Calculated results with some random noise added

wurtzite ZnO, complex of Ga substituting for Zn and an extra, interstitial H atom; approximate HSE06 (remark: at or just beyond a band edge in HSE06); transition level above valence band (+2/0) 2 eV
monoclinic ZrO2, germanium on the zirconium site beside aluminum on the zirconium site; approximate HSE06 (remark: the host may rearrange around Al_Zr–Ge_Zr(+1)); E(+1/0) − E_VBM 0.99 eV
Hf0.5Zr0.5O2 in hafnia's polar orthorhombic form, with Hf and Zr in alternate (001) planes, complex of C replacing an O atom and a Si atom occupying a Hf site; approximate HSE06 (remark: the host may rearrange around C_O–Si_Hf(+6); C_O–Si_Hf(+6) may not be converged); +6/+4 level, VBM-referenced 2.18 eV
rhombohedral LaAlO3, Ca on La's site next to N on O's site; approximate HSE06 (remark: Ca_La–N_O(+5) may not be converged); ε(+5/+4) referenced to the valence band edge 0.26 eV
monoclinic HfO2, Ca_Hf substitutional defect in the first coordination shell of the N_O substitutional defect; approximate HSE06; E(+1/0) − E_VBM 2.03 eV
4H-SiC in P63mc, Cl_C-Ga_Si complex; approximate HSE06; thermodynamic charge transition level (0/-1) from the valence band 2.77 eV
α-quartz SiO2 in P3221, O_i defect paired with Sn substituting for Si at nearest-neighbour distance; approximate HSE06 (remark: the host may rearrange around Sn_Si–O_i(-1)); -1/-2 level relative to the VBM 4.19 eV
diamond-cubic Ge in Fd-3m, N substituting for Ge next to Sn at a site normally held by Ge; approximate HSE06; transition level for 0/-1 relative to the VBM 1.06 eV
β-Ga2O3, C_O substitution next to substitutional Fe on the Ga sublattice; approximate HSE06; ε(-1/-2) − E_V 4.69 eV
wurtzite AlN, single Zn atom replacing Al adjacent to the Al monovacancy; approximate HSE06 (remark: Zn_Al–v_Al(-4) may not be converged; Zn_Al–v_Al can rearrange into a lower defect); location of ε(-3/-4) above the valence band edge 3.29 eV
α-Al2O3, C at an Al site; approximate HSE06 (remark: the host may rearrange around C_Al(-3)); thermodynamic -1/-3 level above the valence band 6.21 eV
silicon, empty Si lattice site in the first coordination shell of a single H interstitial; approximate HSE06; +1/0 level relative to the VBM 0.21 eV
hexagonal GaN, interstitial F and a single Zn atom replacing Ga on neighbouring sites; approximate HSE06 (remark: Zn_Ga–F_i can rearrange into a lower defect); -1/-2 charge-state transition energy above the VBM 1.06 eV
bixbyite Y2O3, vacancy of O next to a vacancy of Y; approximate HSE06 (remark: at or just beyond a band edge in HSE06); -3/-4 level, VBM-referenced 5.71 eV
bixbyite In2O3 in Ia-3, Sn-on-In substitution directly beside interstitial F; approximate HSE06 (remark: Sn_In–F_i(+1) is lower with its parts further apart); ε(+1/0) referenced to the valence band edge 0.37 eV
A-La2O3, F_O-O_i complex; approximate HSE06 (remark: the host may rearrange around F_O–O_i(+1); F_O–O_i(-1) has rearranged away from the named sites); ε(+1/-1) above the valence band maximum 1.42 eV